Estimates for ideal, clean interfaces

Within ML-r²SCAN+rVV10, a NbP(001) (I4₁md)/ZnGa₂Se₄(100) (I4̄) junction (remark: this method failed a lab check: work of separation) is found to have a work per unit area to separate the interface into two free surfaces of 1.58 J/m^2.
Within ML-r²SCAN+rVV10, P-4m2 CdZnTe2(112) [zincblende (110)] on P-3m1 MgCl2(0001) is found to have a work per unit area to separate the interface into two free surfaces of 0.15 J/m^2.
Within ML-r²SCAN+rVV10, P42/mnm CrO2(110) on F-43m GaSb(100) (remark: this method failed a lab check: work of separation) is found to have a work per unit area to separate the interface into two free surfaces of 1.12 J/m^2.
Within ML-r²SCAN+rVV10, Cmcm BaPd(010) on P42/ncm AuI(001) (remark: this method failed a lab check: work of separation) is found to have a work per unit area to separate the interface into two free surfaces of 1.26 J/m^2.
Within ML-r²SCAN+rVV10, a Ni₃S₂(213̄1) (R32)/LaCuOSe(100) (P4/nmm) junction (remark: this method failed a lab check: work of separation) is found to have a work per unit area to separate the interface into two free surfaces of 1.13 J/m^2.
Within ML-r²SCAN+rVV10, P6/mmm SrPd5(0001) on Pnma BaCl2(001) (remark: this method failed a lab check: work of separation) is found to have a work per unit area to separate the interface into two free surfaces of 0.77 J/m^2.
Within ML-r²SCAN+rVV10, P63/mmc Ta3AlC2(0001) on P42/n Hf3Ge(110) is found to have a work per unit area to separate the interface into two free surfaces of 4.98 J/m^2.
Within ML-r²SCAN+rVV10, an Ir(100) (Fm3̄m)/HoTl(100) (Pm3̄m) junction is found to have a work per unit area to separate the interface into two free surfaces of 5.06 J/m^2.
a NiAl(110) (Pm3̄m)/Cu₂ZnGeTe₄(001) (I4̄) junction was studied in ML-r²SCAN+rVV10 (remark: this method failed a lab check: work of separation), where its work per unit area to separate the interface into two free surfaces equals 1.51 J/m^2.
a ScSe(100) (Fm3̄m)/SnO₂(100) (P4₂/mnm) junction was studied in ML-r²SCAN+rVV10 (remark: this method failed a lab check: work of separation), where its work per unit area to separate the interface into two free surfaces equals 2.46 J/m^2.
Pnma Sb2S3(101) on Fm-3m CaS(100) was studied in ML-r²SCAN+rVV10, where its work per unit area to separate the interface into two free surfaces equals 0.42 J/m^2.
Within ML-r²SCAN+rVV10, a B₆P(0001) (R3̄m)/GeTe(100) (Fm3̄m) junction is found to have a work per unit area to separate the interface into two free surfaces of 2.25 J/m^2.
Within ML-r²SCAN+rVV10, Cmcm TiSi2(001) on Cmcm Nb2B3(010) is found to have a work per unit area to separate the interface into two free surfaces of 3.79 J/m^2.
a PdGa(100) (P2₁3)/HoHg(100) (Pm3̄m) junction was studied in ML-r²SCAN+rVV10, where its work per unit area to separate the interface into two free surfaces equals 2.89 J/m^2.
C2/m NbAs2(001) on Pbcn Mo2C(010) was studied in ML-r²SCAN+rVV10, where its work per unit area to separate the interface into two free surfaces equals 4.05 J/m^2.
a SmRh(100) (Pm3̄m)/V₃Sb(111) (Pm3̄n) junction was studied in ML-r²SCAN+rVV10, where its work per unit area to separate the interface into two free surfaces equals 4.27 J/m^2.
a CoPt(100) (P4/mmm)/W(110) (Im3̄m) junction was studied in ML-r²SCAN+rVV10, where its work per unit area to separate the interface into two free surfaces equals 5.62 J/m^2.
Within ML-r²SCAN+rVV10, a TiO(201̄) (C2/m)/BaO(100) (Fm3̄m) junction (remark: this method failed a lab check: work of separation) is found to have a work per unit area to separate the interface into two free surfaces of 1.4 J/m^2.
a Fe₃Al(100) (Fm3̄m)/PrMg₂(100) (Fd3̄m) junction was studied in ML-r²SCAN+rVV10, where its work per unit area to separate the interface into two free surfaces equals 2.99 J/m^2.
Within ML-r²SCAN+rVV10, a FePt(101) (P4/mmm)/Ge₂As₂Te₅(0001) (P3̄m1) junction (remark: this method failed a lab check: work of separation) is found to have a work per unit area to separate the interface into two free surfaces of 1.36 J/m^2.
Within ML-r²SCAN+rVV10, Os(0001) in contact with rock salt-type NbC(110) (remark: this method has passed no lab check, and failed one on pairs that react) is found to have a reversible work per unit area to separate the interface into two free surfaces of 5.02 J/m^2.
R-3m PdCoO2(0001) on F-43m BeS(110) was studied in ML-r²SCAN+rVV10 (remark: this method failed a lab check: work of separation), where its work per unit area to separate the interface into two free surfaces equals 2.18 J/m^2.
Within ML-r²SCAN+rVV10, an InN(101̄0) (P6₃mc)/La₂SiO₅(100) (P2₁/c) junction is found to have a work per unit area to separate the interface into two free surfaces of 1.15 J/m^2.
Within ML-r²SCAN+rVV10, a VRh₃(100) (Pm3̄m)/SiO₂(101̄0) (P3₂21) junction (remark: this method failed a lab check: work of separation) is found to have a work per unit area to separate the interface into two free surfaces of 3.02 J/m^2.
Within ML-r²SCAN+rVV10, a PtS(101) (P4₂/mmc)/ZrS₃(001) (P2₁/m) junction is found to have a work per unit area to separate the interface into two free surfaces of 0.41 J/m^2.
Within ML-r²SCAN+rVV10, a Ni₃Ge(111) (Pm3̄m)/MoO₂(101̄) (P2₁/c) junction is found to have a work per unit area to separate the interface into two free surfaces of 1.28 J/m^2.
P42/mnm RuO2(100) on P6/mmm NbAu2(10-11) was studied in ML-r²SCAN+rVV10, where its work per unit area to separate the interface into two free surfaces equals 2.72 J/m^2.
Within ML-r²SCAN+rVV10, Ni(111) in contact with GeO₂(101) (rutile type) (remark: this method failed a lab check: a work of adhesion's change between two substrates) is found to have a reversible work per unit area to separate the interface into two free surfaces of 1.93 J/m^2.
Within ML-r²SCAN+rVV10, a Ti₃Al(0001) (P6₃/mmc)/BaAgSb(0001) (P6₃/mmc) junction (remark: this method failed a lab check: work of separation) is found to have a work per unit area to separate the interface into two free surfaces of 0.83 J/m^2.
a Ni₂Ge(100) (Pnma)/SrH₂(100) (Pnma) junction was studied in ML-r²SCAN+rVV10 (remark: this method failed a lab check: work of separation), where its work per unit area to separate the interface into two free surfaces equals 1.93 J/m^2.
a VTc(110) (Pm3̄m)/Zr₂InN(101̄0) (P6₃/mmc) junction was studied in ML-r²SCAN+rVV10, where its work per unit area to separate the interface into two free surfaces equals 2.25 J/m^2.
Within ML-r²SCAN+rVV10, a NaH(100) (Fm3̄m)/MgSe₂(100) (Pa3̄) junction is found to have a work per unit area to separate the interface into two free surfaces of 0.36 J/m^2.